Learned estimates of DFT results for known or invented materials.

Within ML-HSE06 + spin-orbit coupling, AlAs/In0.0625Al0.8125Ga0.125Sb on GaAs(001) (remark: this method failed a lab check) is found to have an electron barrier from the first layer into the second of -0.12 eV.
Within ML-HSE06 + spin-orbit coupling, Si0.78125Ge0.125Sn0.09375/ZnS0.5Se0.125Te0.375 on Si(001) (remark: this method failed a lab check) is found to have an electron barrier from the first layer into the second of 0.42 eV.
Within ML-HSE06 + spin-orbit coupling, In0.375Al0.625P/In0.5Al0.5As0.75Sb0.25 on In0.625Al0.375As(001) (remark: this method failed a lab check) is found to have an electron barrier from the first layer into the second of 0.05 eV.
In0.25Ga0.75As0.125Sb0.875/In0.5625Ga0.4375As0.375Sb0.625 on InP(001) was studied in ML-HSE06 + spin-orbit coupling (remark: this method failed a lab check), where its electron barrier from the first layer into the second equals -0.30 eV.
the In0.25Al0.375Ga0.375As–GaAsP (P content 31.25%) heterointerface on a (001) GaAs0.3125Sb0.6875 substrate was studied in ML-HSE06 + spin-orbit coupling (remark: this method failed a lab check), where its electron barrier from the first layer into the second equals -0.10 eV.
Within ML-HSE06 + spin-orbit coupling, the AlGaAs (Al content 25%)–In0.5625Ga0.4375As0.8125P0.1875 heterointerface on a (001) GaAs substrate (remark: this method failed a lab check) is found to have an electron barrier from the first layer into the second of -0.50 eV.
Within ML-HSE06 + spin-orbit coupling, In0.4375Ga0.5625P/In0.5Al0.5P on GaAs(001) (remark: this method failed a lab check) is found to have an electron barrier from the first layer into the second of -0.05 eV.
the GaAsSb (Sb content 31.25%)–In0.75Ga0.25As0.75Sb0.25 heterointerface on a (001) InP substrate was studied in ML-HSE06 + spin-orbit coupling (remark: this method failed a lab check), where its electron barrier from the first layer into the second equals -0.35 eV.